# Values estimated by a neural network for possibly hypothetical materials

crystal  symmetry  method  result
N12H17CsO3  P-1  ML-HSE06  predicted least direct gap 5.23 eV
VPdSe5  Cmcm  ML-r2SCAN+rVV10  permittivity at 633 nm (ε1) 2.0
WY6S12  R-3  ML-GW (G0W0@r2SCAN)  predicted band gap with spin-orbit coupling 1.70 eV
Rb2SiAs2  Ibam  ML-HSE06  reflectance below the gap 0.157
Ba2ZrAg2Se2S3  C2/m  ML-r2SCAN  predicted least direct gap slope with log volume 1.40 eV
BaCuTe2As4  I-42m  ML-r2SCAN+rVV10  reflectance (650 nm) 43.8 %
Sc37Ag3Bi9TeAu  R-3m  ML-r2SCAN  least unscreened plasma energy over polarisations 1.33 eV
BiRhPdMg  F-43m  ML-r2SCAN  elastic constant (C44) 52.2 GPa